Estimates from a network trained on simulations for materials that may not exist

Crystal; Symmetry; System; Theory; Remark; Result
Ag2Au4La9Zn12; P21/c; -; ML-r²SCAN; -; unscreened plasma frequency 2.47 eV
amorphous Ge0.4Te0.37As0.23; -; -; ML-r2SCAN+rVV10; a learned potential made the glass; E-modulus 30.9 GPa
Mg3Sc4Si2; Amm2; -; ML-r²SCAN; -; predicted band-gap energy 0.00 eV
InMgN3Si; P61; Li at the Mg position (Li_Mg); an ML model of the study of a defect (r2SCAN, against HSE06's band edges); further charges may be stable; formation energy of the defect with the Fermi level at mid-gap, under growth conditions that favour it 1.30 eV
I41/a HfGeO4(001) on R-3c InF3(10-14); -; -; ML-r2SCAN+rVV10; this method failed a lab check; W_sep 1.51 J/m2
BaSnS3 (100) (Pm-3m) with an orthorhombic PbBr2 (101) overlayer; -; -; ML-r2SCAN+rVV10 with HSE06 band edges; -; ΔE_v (PbBr2 relative to BaSnS3) -0.87 eV
Al3Ba2CuLi4P6; Amm2; -; ML-HSE06; -; electronic part of the relative permittivity (ε_el) 7.68
CuGaGe2P4; I-42m; -; ML-HSE06+D3; -; electronic part of the relative permittivity (ε_el) 11.4